{"compound": "hafnium(0001)/single-layer bismuth telluride junction", "method": "ML-r2SCAN+rVV10", "work of separation without relaxation [J m⁻²]": 3.3}
{"compound": "GaTeCl", "space_group": "Pnnm, orthorhombic", "system": "Ga vacancy defect", "method": "ML-r2SCAN+rVV10 with HSE06 band edges", "remark": "further charges may be stable", "(+/0) defect level above the top of the valence band [eV]": 0.7}
{"compound": "Ca2SO4", "space_group": "C2, monoclinic", "method": "ML-r2SCAN+U", "effective hole mass [m_e]": 4}
{"compound": "SrPr2Sc2O7(010) slab", "space_group": "P2_1, monoclinic", "system": "from the bulk band edges", "method": "ML-DFT (r2SCAN)", "remark": "4f levels left out", "E_vac − E_VBM [eV]": 5.6}
{"compound": "amorphous Fe78P12W6Ta4", "method": "ML-DFT (r2SCAN)", "remark": "a learned potential made the glass; the modulus is about 15% above a fully relaxed glass's", "E-modulus [GPa]": 152}
{"compound": "amorphous tellurium yttrium oxynitride (Y/(Te+Y) = 0.1, N/(N+O) = 0.12)", "method": "an ML model of a learned potential", "mass per unit volume [g/cm^3]": 4.7}
{"compound": "CuZn(110) coating on titanium dioxide (110) (rutile structure)", "method": "ML-r2SCAN+rVV10 with HSE06 band edges", "electron injection barrier [eV]": 0.4}
{"compound": "BaPt2GaSi", "space_group": "P4/nmm", "method": "ML-DFT (r2SCAN)", "Drude plasma energy ħΩ_p [eV]": 4.5}